Approximate values from a learned model for known or invented materials (not simulated directly).

When TlBeCl3 (C2/m) is calculated with ML-r2SCAN+rVV10, the CBM effective mass is 0.71 m0.
We ran ML-r2SCAN+rVV10 on K7O2Cl3 (I4/mmm) and found that its CBM effective mass is 0.48 m0.
When NaLiScSbTe4 (P-4m2) is calculated with ML-r2SCAN+rVV10, the CBM effective mass is 0.32 m0.
We ran ML-r2SCAN+rVV10 on C16H8Sb2 (R3m) and found that its CBM effective mass is 1.76 m0.
We ran ML-r2SCAN+rVV10 on Cd3In2Cl8 (C2/m) and found that its CBM effective mass is 0.69 m0.
We ran ML-r2SCAN+rVV10 on Al3SbAs2 (Imm2) and found that its CBM effective mass is 0.273 m0.
We ran ML-r²SCAN on Ba7W4O19 (C2/m) and found that its CBM effective mass is 1.89 m0.
When MgSO4 (P212121) is calculated with ML-HSE06 with spin-orbit coupling where it matters, over all directions, the CBM effective mass is 0.52 m0.
We ran ML-r²SCAN on Ba2InTaS6 (Ibam) and found that its CBM effective mass is 0.41 m0.
We ran ML-r2SCAN+rVV10 on GdAm2InS2I2Br6 (C2) and found that its CBM effective mass is 12.8 m0.
When Cs2Sr2UGeCl12 (Cm) is calculated with ML-r2SCAN+U, the CBM effective mass is 23.1 m0.
We ran ML-r2SCAN+rVV10 on Ba3Th2ZrP6 (C2/m) and found that its CBM effective mass is 0.248 m0.
We ran ML-r²SCAN on HfZnCuP2Se2O15 (P2) and found that its CBM effective mass is 14.7 m0.
When Ca3TiO5 (Pm) is calculated with ML-r²SCAN, the CBM effective mass is 2.24 m0.
When BaSrZrS4 (I4mm) is calculated with ML-r2SCAN+rVV10, the CBM effective mass is 0.29 m0.
When RbErCdCl6 (P312) is calculated with ML-r2SCAN+rVV10, the CBM effective mass is 0.72 m0.
We ran ML-r2SCAN+rVV10 on C12H10ClFSe2O2 (P-1) and found that its CBM effective mass is 4.7 m0.
When Na6GaAs3 (P21/c) is calculated with ML-r2SCAN+rVV10, the CBM effective mass is 0.154 m0.
When PrCrF6 (Fm-3m) is calculated with ML-r2SCAN+U, the CBM effective mass is 2.35 m0.
We ran ML-r2SCAN+rVV10 on Ca20Si3GeSb8 (Pnma) and found that its CBM effective mass is 0.89 m0.
We ran ML-r2SCAN+U on Fe3O3(AsO4) (R3m) and found that its CBM effective mass is 18.6 m0.
We ran ML-r²SCAN on Ba2GaRhSe5 (P-1) and found that its CBM effective mass is 0.84 m0.
We ran ML-r2SCAN+rVV10 on Rb3La2BiSe6 (C2/c) and found that its CBM effective mass is 1.09 m0.
We ran ML-r²SCAN on Rb2SrNp2O7 (I4/mmm) and found that its CBM effective mass is 4.6 m0.
We ran ML-r2SCAN+rVV10 on Na12MgCd3Sn8Cl36 (P-3m1) and found that its CBM effective mass is 0.88 m0.
When Cr3FeN8O24 (R-3) is calculated with ML-r2SCAN+U, the CBM effective mass is 17.2 m0.
We ran ML-r2SCAN+rVV10 on NdTm3S6 (P21/m) and found that its CBM effective mass is 0.66 m0.
We ran ML-r2SCAN+rVV10 on Tl2MnTiTe4 (Fddd) and found that its CBM effective mass is 1.35 m0.
When Mg3Al6Si3Ge4Sb12 (P3m1) is calculated with ML-r²SCAN, the CBM effective mass is 0.277 m0.
When Ca6ThO8 (Fm-3m) is calculated with ML-r2SCAN+U, the CBM effective mass is 0.61 m0.
We ran ML-r²SCAN on Mg3PdO2(FeO3)2 (C2/m) and found that its CBM effective mass is 3.9 m0.
When Ba2SiS4 (Pnma) is calculated with ML-r2SCAN+rVV10, the CBM effective mass is 0.82 m0.